Cr6GaFe2Co3O18 in P-3m1 was studied in ML-r2SCAN+U, where its estimated bandgap equals 1.6 eV.